Machine-learning estimates, not calculations

{"compound": "rutile germanium oxide", "space_group": "#136", "system": "hafnium–boron defect pair (Hf_Ge–B_Ge)", "method": "ML-hybrid DFT (HSE06)", "binding energy (positive if they attract) (B_Ge(-1) + Hf_Ge(0) → B_Ge–Hf_Ge(-1)) [eV]": 0.3}
{"compound": "HfO2", "space_group": "Pca21", "system": "Nb on Hf's site next to W on Hf's site", "method": "ML-hybrid DFT (HSE06)", "binding energy (positive if they attract) (Nb_Hf(-3) + W_Hf(-4) → Nb_Hf–W_Hf(-7)) [eV]": -0.71}